Machine-learning estimates, not calculations

| formula | theory | remark | ideal work of separation (W_sep) [J/m²] |
|---|---|---|---|
| Fd-3m ZnAl2S4(110) on Fm-3m AgBr(110) | ML-estimated r²SCAN+rVV10 | - | 0.63 |
| cubic Cu (111)/tetragonal ZnCN2 (110) interface | ML-estimated r²SCAN+rVV10 | this method failed a lab check: work of separation | 0.89 |
| Fd-3m Ge(111) on Fm-3m Na2O(111) | ML-estimated r²SCAN+rVV10 | - | 0.57 |
| monoclinic Zn2V2O7 (111)/orthorhombic Sb2S3 (101) interface | ML-estimated r²SCAN+rVV10 | - | 0.35 |